At the ML-r²SCAN level, Sr4Ru4O11 in No. 1 shows a width of hyperbolic range of 0.06 eV.

According to ML-r²SCAN, Hf2CoPtBi2 in No. 122 has a bulk over shear modulus of 2.3.

At the ML-r²SCAN level, ZrCuRhPd in No. 47 shows a magnetisation of 0.03 T.

According to ML-r²SCAN, Ba8Ca2In3Ga4P4 in No. 123 has a width of hyperbolic range of 0.16 eV.

According to ML-r²SCAN with HSE06's shift, glassy Ba0.74Nb0.26O1.39 (remark: a learned potential made the glass; this method failed a lab check) has a refractive index at 633 nm of 1.93.

According to ML-r²SCAN, AcTiPO2 in No. 160 (at a temperature of 300 K) has a lattice thermal conductivity (c) of 5 W/(m K).

At the ML-r²SCAN+rVV10 level, Ba3AgAs4 in No. 71 shows an interband ε2 (1.25 eV) of 5.2.

According to ML-r²SCAN, Li4As2Ga3C3 in C2/c has a cohesive energy of 3.9 eV/atom.